Output of a DFT surrogate for known or invented materials

formula  symmetry  theory  incompressibility [GPa]
MgLa₆Ca  C2/m  ML-r²SCAN  23.3